Surrogate-model predictions

lanthanum monoselenide (100) on an yttrium dititanate (100) substrate by ML-r2SCAN+rVV10 (remark: this method failed a lab check: work of separation) → work of separation 1.4 J/m²